{"compound": "VN(100) contact to GaTe monolayer", "method": "ML-r2SCAN+rVV10", "unrelaxed work of separation [J/m²]": 0.40}
{"compound": "Ti₂CCl₂ contact to WSSe monolayer (S side down)", "method": "ML-r2SCAN+rVV10", "unrelaxed work of separation [J/m²]": 0.29}
{"compound": "Ga(010) contact to phosphorene monolayer", "method": "ML-r2SCAN+rVV10", "unrelaxed work of separation [J/m²]": 1.14}
{"compound": "monolayer Sb2Te3 on PtTe", "method": "ML-r2SCAN+rVV10", "unrelaxed work of separation [J/m²]": 0.34}
{"compound": "monolayer GaSe on ZrSiSe", "method": "ML-r2SCAN+rVV10", "unrelaxed work of separation [J/m²]": 0.26}
{"compound": "monolayer HfSe2 on ZrC(100)", "method": "ML-r2SCAN+rVV10", "unrelaxed work of separation [J/m²]": 0.69}
{"compound": "Td-WTe₂ contact to α-In₂Se₃ monolayer (tetrahedral In down)", "method": "ML-r2SCAN+rVV10", "unrelaxed work of separation [J/m²]": 0.24}
{"compound": "Zn(0001) contact to WSi₂N₄ monolayer", "method": "ML-r2SCAN+rVV10", "unrelaxed work of separation [J/m²]": 0.38}
{"compound": "monolayer MoS2 on Pt(100)", "method": "ML-r2SCAN+rVV10", "unrelaxed work of separation [J/m²]": 1.68}
{"compound": "Ru(101̄1) contact to WSi₂N₄ monolayer", "method": "ML-r2SCAN+rVV10", "unrelaxed work of separation [J/m²]": 0.61}
{"compound": "TaC(100) contact to Bi₂Te₃ monolayer", "method": "ML-r2SCAN+rVV10", "unrelaxed work of separation [J/m²]": 0.67}
{"compound": "monolayer BiOCl on TiSe2", "method": "ML-r2SCAN+rVV10", "unrelaxed work of separation [J/m²]": 0.22}
{"compound": "monolayer PtS2 on Ti3C2Cl2", "method": "ML-r2SCAN+rVV10", "unrelaxed work of separation [J/m²]": 0.23}
{"compound": "VS₂ contact to WS₂ monolayer", "method": "ML-r2SCAN+rVV10", "unrelaxed work of separation [J/m²]": 0.32}
{"compound": "Cr(100) contact to SnSe monolayer", "method": "ML-r2SCAN+rVV10", "unrelaxed work of separation [J/m²]": 4.53}
{"compound": "NiAl(110) contact to PtS₂ monolayer", "method": "ML-r2SCAN+rVV10", "unrelaxed work of separation [J/m²]": 1.35}